## Sc₂RuIn(331) surface in Fm-3m, no. 225
ML-r2SCAN meta-GGA results
vacuum work function: 3.8 eV

## NbPt₂/GaN(000-1) stack
ML-r²SCAN with HSE06 band edges results
remark: this method failed a lab check
Schottky barrier height for electrons: 1.2 eV

## Ti₂Ge₃Si in Pmma, no. 51
ML-r2SCAN meta-GGA results
average linear thermal expansion coefficient at 300 K: 11 ppm/°C

## melt-quenched amorphous Ge₃₄Se₂₉Sb₂₆S₁₁
an ML model of a learned potential results
volumetric mass density: 4.9 g/cm^3